Estimates, from a fitted model

# ML-estimated dielectric constant
PF<sub>3</sub> | 5.1
Sr<sub>1.5</sub>Ca<sub>1.5</sub>CuIrO<sub>6</sub> | 13.4
V<sub>2</sub>Fe<sub>4</sub>O<sub>11</sub> | 16.1
Ta<sub>3</sub>O<sub>6</sub>N | 38.3
Tm<sub>0.4</sub>Au<sub>0.6</sub>VO<sub>4</sub> (space group No. 141) | 10.5
Fe₃InSm₄O₁₂ | 27.1
Li<sub>0.1</sub>Ni<sub>0.9</sub>O | 12.0
Nb<sub>0.69</sub>Ta<sub>0.31</sub>BO<sub>4</sub> | 16.2
NaAgMo<sub>0.6</sub>Te<sub>0.4</sub>O<sub>4</sub> | 9.9
NdB<sub>3</sub>Pd<sub>4</sub>O<sub>10</sub> | 9.1
Tl3SbTe3 | 40.1
IrY<sub>2</sub>O<sub>5</sub> | 15.1
Nd<sub>2</sub>Si<sub>2.5</sub>Al<sub>0.5</sub>O<sub>2.28</sub>N<sub>4.72</sub> | 12.7
La<sub>2</sub>Cu<sub>0.03</sub>Mg<sub>0.97</sub>SnO<sub>6</sub> | 20.5
WCuCa<sub>2</sub>O<sub>6</sub> | 20.2
HoSeBrO3 | 8.4
PbTi<sub>0.14</sub>Hf<sub>0.86</sub>O<sub>3</sub> | 111
Cr2RuO8 | 9.3
Na5Ga2Te6 | 11.0
ErAl4Ag3Se3S6 | 9.7
Ta<sub>2</sub>ZnCa<sub>3</sub>O<sub>9</sub> | 29.4
KYbW<sub>2</sub>S<sub>8</sub> | 10.5
Bi<sub>2</sub>BaO<sub>4</sub> | 22.9
Ca<sub>3</sub>P<sub>0.68</sub>As<sub>1.32</sub> | 18.3
MoTaCsO<sub>6</sub> (space group No. 227) | 32.4
BiSn<sub>2</sub>NaO<sub>6</sub> | 27.5
CuPtO<sub>2</sub> | 10.3
Mn<sub>5</sub>SrSe<sub>6</sub>O<sub>24</sub> | 8.8
WMoCoO<sub>6</sub> | 19.0
CuBaC<sub>2</sub>O<sub>6</sub> | 7.3
SnCl<sub>4</sub> | 4.53
ScCa<sub>4</sub>B<sub>3</sub>O<sub>10</sub> | 10.7